{"compound": "R-3m LiPb(01-12) on Fm-3m SrO(100)", "method": "ML-r²SCAN+rVV10", "minimum interfacial distance [Å]": 1.9}
{"compound": "Na2VF5", "space_group": "C2/c", "method": "ML-r²SCAN+U", "T_MF [K]": 8}
{"compound": "ordered InAs0.25P0.75", "space_group": "Amm2", "system": "Si_P", "method": "ML-r²SCAN+rVV10 with HSE06 band edges", "remark": "further charges may be stable", "charge-state transition level (-1/0) under the CBM [eV]": 1.1}
{"compound": "Ca2CoGa2", "space_group": "C2/m", "method": "ML-r2SCAN meta-GGA", "ε_2 at 3 eV excluding the intraband (Drude) term": 8}
{"compound": "Mo6Si7", "space_group": "R-3m", "method": "ML-r2SCAN meta-GGA", "LSPR quality factor −ε′/ε″ (λ = 633 nm)": 0.0}
{"compound": "ordered Cs0.5K0.5CaYCl6", "space_group": "P21/c", "method": "ML-HSE06 hybrid DFT", "estimated E_g^dir [eV]": 6.5}
{"compound": "Ca2IrCuRu", "space_group": "Imm2", "method": "ML-r2SCAN meta-GGA", "ε_2 at 1.25 eV excluding the intraband (Drude) term": 16}
{"compound": "Sc3Ir4Cu8", "space_group": "Fm-3m", "method": "ML-r2SCAN meta-GGA", "remark": "probably metallic, and in good metals electrons carry most of the heat", "minimum lattice thermal conductivity [W/m-K]": 0.9}
{"compound": "VPd2Zn3", "space_group": "P6/mmm", "method": "ML-r2SCAN meta-GGA", "lightness (L*)": 80}
{"compound": "Rb2Au3", "space_group": "Immm", "system": "V_Au (q = 0), Au-rich", "method": "ML-r2SCAN meta-GGA", "variation of the total magnetic moment [μB]": 0.0}
{"compound": "Ag2Ga5Pt2", "space_group": "C2/m", "method": "ML-r2SCAN meta-GGA", "ε_2 at 1.5 eV excluding the intraband (Drude) term": 28}
{"compound": "WO(AsO4)", "space_group": "Pna21", "method": "ML-r²SCAN+U", "magnetic moment [μB/atom]": 0.00}
{"compound": "LiCa3RuO6", "space_group": "R-3c", "method": "ML-r²SCAN shifted to the HSE06 gap", "birefringence Δn at 589 nm": 0.04}
{"compound": "MnSnSb", "space_group": "F-43m", "method": "ML-r2SCAN meta-GGA", "ε_2 at 1 eV excluding the intraband (Drude) term": 28}
{"compound": "Cs2KV3F12", "space_group": "P-1", "method": "ML-r²SCAN+U", "electron density-of-states effective mass [m₀]": 17}
{"compound": "Ba2PdAu3Ga4", "space_group": "P-4m2", "method": "ML-r2SCAN meta-GGA", "optical dielectric constant (imaginary part, 633 nm)": 17}
{"compound": "BaAg2GeS4", "space_group": "P3121", "method": "ML-r²SCAN+rVV10", "valence-band hole effective mass within the ab plane [m₀]": 1.1}
{"compound": "EuAg7Au8F32", "space_group": "I422", "method": "ML-PBE0", "volume [Å³/atom]": 15}
{"compound": "Ru5NiGa6", "space_group": "Immm", "method": "ML-r2SCAN meta-GGA", "reflectance (λ = 450 nm) [%]": 44}
{"compound": "W6PoSe6S5", "space_group": "P31m", "method": "ML-r2SCAN meta-GGA", "hole eff. mass (c direction) [m₀]": 5}
{"compound": "ZrMn6Pd6Pt6", "space_group": "Fd-3m", "method": "ML-r2SCAN meta-GGA", "cohesive energy including spin-orbit coupling [eV per atom]": 4.9}
{"compound": "Pd4PtIn2Al", "space_group": "Pbam", "method": "ML-r²SCAN+rVV10", "magnetic moment [μB/atom]": 0.00}
{"compound": "As2PuO7", "space_group": "R-3m", "method": "ML-r²SCAN shifted to the HSE06 gap", "zero-frequency electronic refractive index": 1.7}
{"compound": "Pd(001) deposited on PtSi(210)", "method": "ML-r²SCAN+rVV10", "remark": "this method failed a lab check", "metal–substrate work of adhesion W_a (not exceeding 2σ_metal) [J/m²]": 3.7}